These calculated values have been blurred a little, so none is exact

## quartz (SiO2) (P3221), C_Si-C_Si pair
approximate HSE06 results
complex binding energy, C_Si(0) + C_Si(+1) → C_Si–C_Si(+1): 1.08 eV

## wurtzite GaN (P63mc), Si_Ga substitutional defect paired with interstitial N at nearest-neighbour distance
approximate HSE06 results
complex binding energy, Si_Ga(+1) + N_i(-1) → Si_Ga–N_i(0): 1.59 eV

## hafnon, HfSiO4, B_Si-V_O pair
approximate HSE06 results
remark: B_Si–v_O(-4) has rearranged away from the named sites; some electrons of B_Si–v_O(-4) may be the host's own; B_Si–v_O(-4) may not be converged; some electrons of v_O(-3) may be the host's own
complex binding energy, B_Si(-1) + v_O(-3) → B_Si–v_O(-4): -1.44 eV

## HfZrO4 (Pc), H at an interstitial site as a nearest neighbour of Ga on the Hf sublattice, an ordered alloy
approximate HSE06 results
position of the 0/-2 level above the VBM: 3.79 eV

## anatase TiO2 (I41/amd), Mg_Ti substitution next to substitutional nitrogen on the oxygen sublattice
approximate HSE06 results
(0/-3) level measured from the valence band maximum: 2.92 eV

## InGaZnO4 (P2/m), O vacancy in the first coordination shell of the In vacancy, an ordered alloy
approximate HSE06 results
charge-conserving binding energy for v_In(-3) + v_O(+2) → v_In–v_O(-1): 2.48 eV

## β-Ga2O3, C substituting for O next to one H atom in an interstitial position
approximate HSE06 results
pair binding energy at total charge +1: 0.41 eV

## germanium, Sb(Ge) diffusing via V(Ge) with charge -2, unpaired electrons: 1
approximate r2SCAN results
remark: At the lowest form or the saddle a carrier is only weakly bound, and spreads over much of the supercell; The program warned of excitonic_instability at the lowest form or on the highest hop, so an electronic state may not be the lowest
migration barrier (in all three dimensions): 0.66 eV

## bixbyite Y2O3, Si substituting for Y beside N at an O site
approximate HSE06 results
thermodynamic charge transition level (+4/+3) from the valence band: 1.18 eV

## monoclinic HfO2, substitutional Lu on the Hf site paired with the Ti_Hf substitutional defect at nearest-neighbour distance
approximate HSE06 results
binding energy (positive if they attract) (between neutral defects): -0.16 eV

## monoclinic ZrO2, Y on Zr's site next to interstitial H
approximate HSE06 results
0/-2 thermodynamic level (from VBM): 4.46 eV

## cubic diamond (C), Be on C's site next to O on C's site
approximate HSE06 results
E_C − ε(+1/0): 5.18 eV

## 2H-WSe2, Re_W-V_Se complex
approximate HSE06 results
ε(0/-1) − E_V: 0.71 eV

## wurtzite ZnO, tin on the zinc site paired with a vacant oxygen site
approximate HSE06 results
binding energy (positive if they attract) (Fermi level at the conduction band's bottom): 0.51 eV

## β-Si3N4, complex of Ti substituting for Si and a missing Si atom
approximate HSE06 results
remark: Ti_Si–v_Si(-4) may not be converged; Ti_Si–v_Si can rearrange into a lower defect; v_Si(-4) may not be converged; v_Si can rearrange into a lower defect
complex binding energy with E_F at the conduction band's bottom: -1.16 eV

## WC-type TaN, Ni_Ta + V_Ta complex
approximate r2SCAN results
migration barrier (within the (0 0 1) plane): 2.12 eV

## CaF2 (Fm-3m), Ag migration by the interstitial mechanism, fluorite-type, charge 0, unpaired electrons: 1
approximate r2SCAN results
energy barrier for diffusion (excluding formation) (in all three dimensions): 1.07 eV

## diamond cubic Si (Fd-3m), nearest-neighbor pair of a Fe interstitial and C replacing a Si atom
approximate HSE06 results
binding energy of the neutral pair: -0.67 eV

## θ-Al2O3, oxygen vacancy
approximate HSE06 results
+2/0 charge-state transition energy above the VBM: 3.7 eV

## zinc-blende SiGe (F-43m), P substituting for Si paired with a vacant Ge site, an ordered alloy
approximate HSE06 results
remark: P_Si–v_Ge(0) can rearrange into a lower defect; P_Si(+1) can rearrange into a lower defect; v_Ge(-1) can rearrange into a lower defect
pair binding energy at total charge 0: 1.22 eV

## 4H-SiC (P63mc), nearest-neighbour pair of one S atom in place of a host C atom and B on the C sublattice
approximate HSE06 results
ε(0/-1) above the valence band maximum: 2.76 eV

## wurtzite AlN (P63mc), nearest-neighbor pair of a H interstitial and Hf substituting for Al
approximate HSE06 results
complex binding energy for total charge -1: 0.5 eV

## zinc-blende GaAs (F-43m), substitutional nitrogen on the arsenic sublattice next to sulfur at an arsenic site
approximate HSE06 results
remark: the host may rearrange around N_As–S_As(-1)
stabilization energy of the pair in N_As(0) + S_As(+1) + 2 e⁻ → N_As–S_As(-1): 0.49 eV

## BN (F-43m), B vacancy beside Si replacing a B atom
approximate HSE06 results
charge-conserving binding energy for Si_B(+1) + v_B(-1) → Si_B–v_B(0): 1.7 eV

## rhombohedral LaAlO3, nearest-neighbour configuration of Ca at a site normally held by La and the N_O substitutional defect
approximate HSE06 results
remark: the host may rearrange around Ca_La–N_O(+1)
transition level above valence band (+2/+1): 1.03 eV

## cuprite Cu2O, complex of a hydrogen atom at an interstitial site and a hydrogen interstitial
approximate HSE06 results
remark: the host may rearrange around H_i–H_i(-2)
position of the 0/-2 level above the VBM: 1.61 eV

## 2H-MoS2 (P63/mmc), C replacing a S atom paired with a Se atom occupying a S site
approximate HSE06 results
remark: C_S–Se_S(-1) has its parts in two layers; C_S–Se_S(-2) has its parts in two layers
position of the -1/-2 level above the VBM: 1.11 eV

## hexagonal La2O3 (P-3m1), interstitial hydrogen beside nitrogen substituting for oxygen
approximate HSE06 results
binding energy (Fermi level at the conduction band's bottom): -0.02 eV

## alpha-quartz GeO2, N_O substitutional defect as a nearest neighbour of interstitial H
approximate HSE06 results
transition level above valence band (+2/+1): 0.48 eV

## bixbyite In2O3 (Ia-3), nearest-neighbour configuration of Zr at a site normally held by In and Sn on the In sublattice
approximate HSE06 results
complex binding energy for total charge +2: -0.44 eV

## zinc-blende ZnSe, Se vacancy next to an extra, interstitial H atom
approximate HSE06 results
E_B (neutral): 1.83 eV